README: all listed values are machine-learned estimates of what the stated method would give and should not be cited as calculations or measurements. Some random noise has been added.

Applied to SiO2(101) (α-cristobalite structure) coated with Rh(111), with Cl at 0.58 monolayer coverage at the boundary (remark: not checked against measurements), estimated r2SCAN gives the relaxed adhesion energy (work per area to split the interface, minimized over which surface keeps the impurity) as about 0.05 J/m².
In the estimated r2SCAN description of a layer of Ta(110) on a substrate of ZrO2(101) (tetragonal zirconia structure) with H at 11.7 atoms per nm² sandwiched between them (remark: not checked against measurements), the relaxed work of adhesion is about 0.72 J/m².
The short answer is that the estimated r2SCAN relaxed work of adhesion for Zn(0001) on C-ended WC(0001) (tungsten carbide structure) with C at a dose of 7.8e14 cm^-2 between them (remark: not checked against measurements) is 0.7 J/m2.
For a system consisting of the La(111)/anti-rutile-type Ti2N(101) junction incorporating F at 1.11 monolayer coverage (remark: not checked against measurements), the estimated r2SCAN relaxed separation energy per unit area is 1.4 J/m².
We consider the V(110)/LiTaO3(10-10) (lithium niobate structure) stack with N impurities at 6.4e14 cm⁻² between the layers (remark: not checked against measurements), for which the estimated r2SCAN work of separation (relaxed, with the impurity staying on whichever surface gives the lower energy) is about 1.48 J/m².
We report the estimated r2SCAN+rVV10 impurity-modified work of separation for a film of Zn(0001) on AlF3(11-20) (rhombohedral trifluoride structure) with 1.4e15 atoms/cm² of S at the interface (remark: this method failed a lab check: a work of adhesion's change between two substrates) as about 0.23 J/m2.
The estimated r2SCAN data give the work of adhesion (energy per area to part the interface into relaxed surfaces, leaving the impurity where the energy is lower) for Au(111) on Ti-ended tetragonal perovskite-type PbTiO3(100) with 9.2e14 S atoms per square centimetre where the two meet (remark: not checked against measurements) as 0.24 J/m2.
For a film of Mo(110) on rock salt-type TaN(001) with Cr at a coverage of 3/4 ML at the interface (remark: not checked against measurements), estimated r2SCAN gives the relaxed separation work as 3.8 J/m2.
The entry for the CoAl(110)/Hf-ended HfB2(0001) (aluminium diboride structure) stack with 9.4 atoms/nm² of B between the layers (remark: this method has passed no lab check, and failed one on pairs that react) records the estimated r2SCAN+rVV10 relaxed separation work as about 4.5 J/m2.
With exchange and correlation described by estimated r2SCAN+rVV10, the interfacial work of separation for RuAl(110) in contact with YOF(0001) (rhombohedral oxyfluoride structure) across an interface containing S at a coverage of 0.19 ML (remark: this method failed a lab check: a work of adhesion's change between two substrates) is 0.5 J/m2.
The relaxed work of separation that estimated r2SCAN+rVV10 assigns to Al-ended γ-LiAlO2-type LiAlO2(101) covered first with 0.56 ML of H and then with Co(0001) (remark: this method failed a lab check: a work of adhesion's change between two substrates) is about 1.1 J/m².
The short answer is that the estimated r2SCAN interfacial work of separation for Sn(100) on TaSi2(10-11) (C40 structure) with 1 ML of Ti where the two meet (remark: not checked against measurements) is 3.2 J/m2.
Modelling an overlayer of Ir(111) on Fe2P-type Pd2Si(0001) with 8.3e14 atoms/cm² of O at the buried interface (remark: not checked against measurements) with estimated r2SCAN, one finds that the relaxed adhesion energy (work per area to split the interface, minimized over which surface keeps the impurity) is about 1.4 J/m².
Estimated r2SCAN | Bi(0001) on V-ended 211 MAX-type V2AlC(0001) with Mn at 12.2 atoms per nm² between them (remark: not checked against measurements) | relaxed work of adhesion | about 2.1 J/m2
Within the estimated r2SCAN+rVV10 approximation, the interfacial work of separation for W2C(101) (ζ-Fe2N structure) covered first with 3.5e14 S atoms per square centimetre and then with Ag(111) (remark: this method has passed no lab check, and failed one on pairs that react) takes the value about 1.1 J/m2.
System: Ag(001) bonded to tugarinovite-type WO2(111) with a sheet density of 1.0e15 Si atoms per cm² in between (remark: not checked against measurements); functional: estimated r2SCAN; relaxed work of separation (impurity left on the energetically preferred surface): 1.26 J/m².
